ML-r²SCAN+rVV10 predicts that the InSSe2Zr(0001) surface in P-3m1 has a surface energy per unit area of 0.1 J/m^2.
ML-r²SCAN gives a (201)-oriented surface of Ca3GaP (calcium gallium phosphide) in P4/mbm a surface energy per unit area of 0.7 J/m^2.
ML-r²SCAN gives a (110)-oriented surface of ZrV4As2 (zirconium vanadium arsenide) in P42/mnm a surface energy per unit area of 1.9 J/m^2.
ML-r²SCAN gives the (21-30) surface of Hf5ZnSb3 in P63/mcm a surface energy per unit area of 1.4 J/m^2.
ML-r²SCAN predicts that a (0001)-oriented surface of Na2Ta6C7 (sodium tantalum carbide) in P-3m1 has a surface energy per unit area of 0.4 J/m^2.
ML-r²SCAN predicts that a (150)-oriented surface of CsAgSc2Te4 (cesium silver scandium telluride) in Cmcm has a surface energy per unit area of 0.3 J/m^2.
ML-r²SCAN gives the (110) surface of LaAgOSe in Cmme a surface energy per unit area of 0.8 J/m^2.
ML-LDA gives a (112)-oriented surface of Sr4In2N (strontium indium nitride) in I41/amd a surface energy per unit area of 0.7 J/m^2.
ML-r²SCAN+rVV10 predicts that the (010) surface of Sn2WO5 in P21/c has a surface energy per unit area of 0.3 J/m^2.
ML-r²SCAN predicts that the intermetallic Hf2V3Ru(10-12) surface in P63/mmc has a surface energy per unit area of 2.7 J/m^2.
ML-r²SCAN predicts that a (121)-oriented surface of Fe7Cu4Si3 (iron copper silicide) in Cmmm has a surface energy per unit area of 1.9 J/m^2.
ML-r²SCAN gives the ordered Hf0.5Zr4.5In(010) surface in Pmmm a surface energy per unit area of 1.7 J/m^2.